* Y30Zn4Ga6Cu2Au3 [Immm]: ML-DFT-r2SCAN cohesive energy with spin-orbit coupling 4.01 eV/atom
* C8H8HgF6Fe4Sb [P-1]: ML-r2SCAN+rVV10 cohesive energy with spin-orbit coupling 4.48 eV/atom